Values estimated by a neural network for real and hypothetical materials (not simulated directly)

With ML-r²SCAN, we obtain for the (100) surface plane of orthorhombic BaLaNi2Ge4 (Amm2) a specific surface energy of 1.0 J/m².
Calculations on the (01-12) surface of Nb3AsP6O24 (R3) with ML-r²SCAN yield a specific surface energy of 0.7 J/m².
With ML-r²SCAN, we obtain for the (10-11) surface plane of hexagonal Rh6Mo4B (P6_3/mmc) a specific surface energy of 2.8 J/m².
With ML-r²SCAN, we obtain for the (100) surface plane of tetragonal CsRb2GeF7 (P4/mbm) a specific surface energy of 0.3 J/m².
With ML-r2SCAN+rVV10, we obtain for the (001) surface plane of tetragonal AgZnAlO3 (P4/nmm) a specific surface energy of 1.1 J/m².
Calculations on the (001) surface plane of tetragonal NaBaAlWO6 (P4/nmm) with ML-r²SCAN yield a specific surface energy of 1.0 J/m².
With ML-r2SCAN+rVV10, we obtain for the (116) surface of MgBe4Te5 (I-4m2) a specific surface energy of 0.5 J/m².
Calculations on the (001) surface plane of monoclinic CuZrSe2 (P2_1/c) with ML-r²SCAN yield a specific surface energy of 0.3 J/m².
With ML-r2SCAN+rVV10, we obtain for the (0001) surface plane of rhombohedral Ca3Mg5S8 (R-3m) a specific surface energy of 0.9 J/m².
Calculations on the (211) surface of Cs2HgAsBr6 (Fm-3m) with ML-r2SCAN+rVV10 yield a specific surface energy of 0.2 J/m².
With ML-GGA-PBEsol, we obtain for the (02-21) surface of FeGe64 (R-3m) a specific surface energy of 1.1 J/m².
Calculations on the (11-2) surface plane of monoclinic SrIr2Si2 (P2_1/c) with ML-r²SCAN yield a specific surface energy of 1.4 J/m².
With ML-r2SCAN+rVV10, we obtain for the (010) surface plane of triclinic SrY5W2O12Cl5 (P-1) a specific surface energy of 0.5 J/m².
Calculations on the (10-10) surface plane of trigonal Cu5Pb2O6 (P-31m) with ML-r²SCAN yield a specific surface energy of 0.4 J/m².
With ML-r2SCAN+U, we obtain for the (101) surface plane of monoclinic Y2CdHfO6 (P2_1/c) a specific surface energy of 1.3 J/m².
With ML-GGA-PBEsol, we obtain for the (100) surface plane of tetragonal Rb2NiSe3 (I4/mmm) a specific surface energy of 0.2 J/m².